Machine-learning estimates for real and hypothetical materials.

ML-HSE06+SOC run on In₀.₅₆₂₅Ga₀.₄₃₇₅As₀.₈₁₂₅P₀.₁₈₇₅/ZnMgSe (Zn fraction 0.5625) heterostructure grown on In₀.₅₆₂₅Ga₀.₄₃₇₅P(001) (remark: this method failed a lab check) finished: electron barrier from the first layer into the second = 0.58 eV
ML-r2SCAN with HSE06 band edges run on AlGaN₂(0001)–ScZn interface (remark: this method failed a lab check) finished: electron barrier = 1.24 eV
ML-r²SCAN run on Heusler Cu₂ZrIn, (110) facet finished: surface energy = 1.59 J/m²
ML-r2SCAN+rVV10 with HSE06 band edges run on monoclinic LuNbO₄(110) grown on monoclinic ZnWO₄(010) finished: valence offset (film less substrate) = 0.74 eV
ML-r2SCAN+rVV10 with HSE06 band edges run on Mo(110) on HfGeO4(001) (scheelite structure) finished: electron barrier = 1.95 eV
ML-r2SCAN+rVV10 run on amorphous Sc₀.₉₄Bi₀.₀₆O₀.₁₈N₀.₈₈ (remark: a learned potential made the glass) finished: Young's modulus = 142 GPa
ML-r2SCAN+U run on Al2TaSbO8 [Imm2] finished: shear modulus = 130 GPa
ML-r²SCAN run on crystalline Tc electrode on a-ZrO₂ (remark: a learned potential made the glass; this method failed a lab check) finished: effective work function = 4.24 eV
ML-r²SCAN run on Hf₇Sn₈SiO₃₂ [Fmmm] finished: shear modulus = 101 GPa
ML-r2SCAN+rVV10 run on Ba9Pt3Rh4 [P2/m], (100) surface finished: work function = 2.37 eV
ML-r2SCAN+rVV10 run on zinc aluminum arsenide Zn₃Al₂As₄ [C2/c] finished: formation energy = -0.32 eV per atom
ML-r²SCAN run on La₁₀C₂SeS₇ [P3m1] finished: shear modulus = 44.5 GPa
ML-r2SCAN+U run on iron tungsten oxide Fe₃WO₆ [Ia3̄] finished: bulk modulus = 192 GPa
ML-r2SCAN+U run on Cr₈As₉Se₃O₄₄ [P4̄2m], neutral As vacancy, As-rich finished: formation energy = 7.27 eV
ML-r²SCAN run on InMo2N3 [Cmcm], neutral In vacancy, In-rich finished: formation energy = 0.45 eV
ML-HSE06 run on Cd4TeS3 [P6222] finished: electronic permittivity = 6.60